Machine-learning estimates, not calculations

[ML-r2SCAN+rVV10] Fm-3m potassium oxide (111) deposited on R3m barium titanate (11-20): work of separation = 0.38 J/m^2
[ML-r2SCAN+rVV10] Fm-3m SnF3(110) deposited on F-43m silicon carbide (110): work of separation = 2.84 J/m^2
[ML-r2SCAN+rVV10] P-6m2 tungsten mononitride (0001) deposited on P6_3/mmc erbium(10-11): work of separation = 5.53 J/m^2
[ML-r2SCAN+rVV10] Fm-3m ThGe(100) deposited on P6_3/mmc MgMoN2(10-12) (remark: this method failed a lab check: work of separation): work of separation = 2.4 J/m^2
[ML-r2SCAN+rVV10] Fdd2 Ba3P4(110) deposited on I-4 zinc aluminum telluride (100): work of separation = 0.56 J/m^2
[ML-r2SCAN+rVV10] Pnnm FeAs2(010) on F-43m ZnS(110): work of separation = 1.11 J/m^2
[ML-r2SCAN+rVV10] R-3m Bi(01-12) on P4/mmm NbIr(100): work of separation = 2.69 J/m^2
[ML-r2SCAN+rVV10] Fm-3m nickel disilicide (110) deposited on R-3 antimony triiodide (10-11) (remark: this method failed a lab check: work of separation): work of separation = 0.41 J/m^2
[ML-r2SCAN+rVV10] I4/mmm VNi3(001) on Fm-3m Rb2PtCl6(111) (remark: this method failed a lab check: work of separation): work of separation = 1.31 J/m^2
[ML-r2SCAN+rVV10] P6_3/mmc ruthenium(0001) deposited on P-3m1 samarium oxysulfide (01-11) (remark: this method failed a lab check: work of separation): work of separation = 1.63 J/m^2
[ML-r2SCAN+rVV10] Fm-3m PtSn2(110) deposited on P6/mmm LaCu2(10-10): work of separation = 2.14 J/m^2
[ML-r2SCAN+rVV10] Fm-3m niobium carbide (100) deposited on P6_3/mmc boron nitride (0001) (remark: this method failed a lab check: work of separation): work of separation = 0.45 J/m^2
[ML-r2SCAN+rVV10] R-3m RbNdO2(10-14) deposited on C222_1 Y3TaO7(100): work of separation = 1.31 J/m^2
[ML-r2SCAN+rVV10] Pm-3m HfRu(110) deposited on P-31c Ti3O(10-10): work of separation = 3.65 J/m^2
[ML-r2SCAN+rVV10] P6/mmm ZrB2(10-11) on P63/mmc Lu(0001): work of separation = 3.28 J/m^2
[ML-r2SCAN+rVV10] Fm-3m gold(110) deposited on C2/c Ba2ZnO3(001) (remark: this method failed a lab check: work of separation): work of separation = 1.01 J/m^2